Estimates from a network trained on simulations for real and hypothetical materials

Crystal; Space group; Case; Functional; Remark; Result
GaSc3N4; P-43m; Mg on Sc's site; ML-r²SCAN with HSE06 band edges; further charges may be stable; transition level above valence band (0/-1) 0.54 eV
a-ZrO2 with a Mo3Pt overlayer; -; -; ML-r2SCAN meta-GGA; "a learned potential made the glass; this method failed a lab check"; effective work function 4.17 eV
(1 -2 0)-oriented ZnGa3TeN3 surface; P1; -; ML-r²SCAN+rVV10; -; surface energy 1.21 J/m²
SrPt3Ge; P-3; -; ML-r2SCAN meta-GGA; -; phonon-limited resistivity at 300 K 30.5 μΩ cm